Surrogate-model predictions

formula  symmetry  system  functional  remark  result
monoclinic HfO2  P21/c  O on Hf's site next to a vacancy of O  ML-DFT-HSE06  shallow levels aren't counted  transition level below conduction band (-1/-2) 1.82 eV
wurtzite GaN  -  H interstitial defect neighboring La at the Ga position  ML-estimated DFT-HSE06  shallow levels aren't counted  transition level below conduction band (+1/-1) 0.27 eV
zinc-blende AsGa  -  W at the Ga position neighboring In at the Ga position  ML-estimated DFT-HSE06  shallow levels aren't counted  transition level below conduction band (+2/+1) 0.96 eV